These calculated values have been blurred a little, so none is exact

When Si substituting for Hf paired with one Ca atom in place of a host Hf atom at nearest-neighbour distance in monoclinic HfO2 (P21/c) is calculated with approximate HSE06 (remark: the host may rearrange around Ca_Hf–Si_Hf(+1); a lower state of Ca_Hf–Si_Hf(+1) may be missing; the host may rearrange around Ca_Hf(0)), the defect-pair binding energy for Ca_Hf(0) + Si_Hf(+1) → Ca_Hf–Si_Hf(+1) is 1.15 eV.